Compound & Space group & System & Functional & κ$_{lat}$ without phonon-isotope scattering [W/m-K] \\
\hline
Zn2VO2Br & R-3m & at 300 K & ML-DFT-r2SCAN & 4.7 \\